Estimates for ideal, clean interfaces

crystal; functional; remark; interfacial work of separation [J/m2]
cubic PbTiO3(100) with a half-Heusler VFeSb(110) overlayer; estimated r2SCAN+rVV10; -; 1.69
SnO2(100) (rutile type) with an Ag(001) overlayer; estimated r2SCAN+rVV10; this method failed a lab check: a work of adhesion's change between two substrates; 0.99
hexagonal LaBr3(10-10) with a hexagonal Ti2AlC(0001) overlayer; estimated r2SCAN+rVV10; this method failed a lab check: work of separation; 1.1
cubic ZrRh3(100) with an orthorhombic CrB(010) overlayer; estimated r2SCAN+rVV10; -; 4.79
hexagonal WC(11-20) with a cubic TiIr3(100) overlayer; estimated r2SCAN+rVV10; -; 5.15
chalcopyrite MgGeAs2(100) with a NaCl-type HoAs(100) overlayer; estimated r2SCAN+rVV10; this method failed a lab check: work of separation; 0.98
γ′-Cu3Al(100) with a monoclinic NbSb2(10-1) overlayer; estimated r2SCAN+rVV10; -; 1.54
oP10-CrB4(100) with an orthorhombic Co2Si(100) overlayer; estimated r2SCAN+rVV10; -; 5.37
Pm-3m ErMg(100) on P6/mmm LaCu2(10-11); estimated r2SCAN+rVV10; -; 2.17
Fm-3m Ni(100) on Fm-3m NaH(100); estimated r2SCAN+rVV10; this method failed a lab check: work of separation; 1.51
Li(110) on Li2O(111) (antifluorite structure); estimated r2SCAN+rVV10; this method failed a lab check: a work of adhesion's change between two substrates; 0.39
tetragonal HgCdTe2(100) [zincblende (110)] with a cubic HfRu(110) overlayer; estimated r2SCAN+rVV10; this method failed a lab check: work of separation; 2.05
monoclinic PbTi3O7(100) with a cubic Nb3Ge(110) overlayer; estimated r2SCAN+rVV10; this method failed a lab check: work of separation; 2.23
monoclinic AlNbO4(110) with a zinc-blende ZnTe(110) overlayer; estimated r2SCAN+rVV10; -; 0.62
cubic NbN(100) with a hexagonal Hf5Ge3(10-10) overlayer; estimated r2SCAN+rVV10; -; 3.36
vacancy-ordered double perovskite Cs2ZrCl6(110) with a cubic InAs(110) overlayer; estimated r2SCAN+rVV10; -; 0.16
Imma Zn2SnO4(011) [spinel (111)] on Imma BaPbO3(110); estimated r2SCAN+rVV10; -; 1.91
AlB2-type ThNi2(10-11) with a monoclinic MoO2(100) overlayer; estimated r2SCAN+rVV10; -; 2.23
hexagonal Ta2AlC(0001) with a tetragonal Fe2B(101) overlayer; estimated r2SCAN+rVV10; -; 5.15
Im-3m Li(111) on Pa-3 PdAs2(100); estimated r2SCAN+rVV10; -; 2.34
Pnma Ca3AsN(100) on Fm-3m NaCl(110); estimated r2SCAN+rVV10; -; 0.57
I4/m Ti5Te4(110) on P6/mmm SrAg5(10-10); estimated r2SCAN+rVV10; -; 1.02
Pm-3m MgAu(110) on I-42d ZnSnP2(110); estimated r2SCAN+rVV10; this method failed a lab check: work of separation; 1.4
hcp Os(10-10) with a tetragonal Y2BiO2(103) overlayer; estimated r2SCAN+rVV10; -; 2.34
Pm-3m SrMg(111) on Pm-3m ThRh3(111); estimated r2SCAN+rVV10; -; 2.85
Fm-3m Ni(110) on Cmcm LaRh(001); estimated r2SCAN+rVV10; -; 3.26
P63/mmc Os(0001) on Immm Sr2PdO3(001); estimated r2SCAN+rVV10; this method failed a lab check: work of separation; 0.91
I4/mcm CoSn2(100) on Pm-3m HoTl(111); estimated r2SCAN+rVV10; -; 2.16
CaWO4(001) (scheelite type) with a Cu(001) overlayer; estimated r2SCAN+rVV10; this method failed a lab check: a work of adhesion's change between two substrates; 0.63
cubic RuS2(100) with a cubic C(100) overlayer; estimated r2SCAN+rVV10; -; 3.33
orthorhombic YCuS2(001) with a tetragonal NiSi3P4(100) overlayer; estimated r2SCAN+rVV10; -; 0.49
hexagonal NbN(10-10) with a hexagonal NiAs(10-11) overlayer; estimated r2SCAN+rVV10; -; 1.8